Estimated by a model fitted to DFT

At the ML-r2SCAN+rVV10 level, RuIn3(101) (P4_2/mnm) with a ScF3(110) (Pm-3m) overlayer shows a work of separation W_sep of 0.5 J/m².
According to ML-r2SCAN+rVV10, Fm-3m Ag(111) on Ibam SiSe2(110) (remark: this method failed a lab check: work of separation) has a work of separation W_sep of 0.4 J/m².
According to ML-r2SCAN+rVV10, P4/mmm TaRu(101) on P6/mmm TaB2(10-12) has a work of separation W_sep of 4.4 J/m².
According to ML-r2SCAN+rVV10, SrTe(100) (Fm-3m) with a Nb5B6(010) (Cmmm) overlayer (remark: this method failed a lab check: work of separation) has a work of separation W_sep of 1.4 J/m².
At the ML-r2SCAN+rVV10 level, Fm-3m BaF2(110) on Fm-3m MnS(100) shows a work of separation W_sep of 0.6 J/m².
At the ML-r2SCAN+rVV10 level, C(110) (Fd-3m) with a K3AuO(110) (Pm-3m) overlayer shows a work of separation W_sep of 0.9 J/m².
At the ML-r2SCAN+rVV10 level, Pm-3m HoHg(100) on Pnma TiSi(001) shows a work of separation W_sep of 2.7 J/m².
At the ML-r2SCAN+rVV10 level, Li2CeP2(0001) (P-3m1) with a BaF2(111) (Fm-3m) overlayer shows a work of separation W_sep of 0.9 J/m².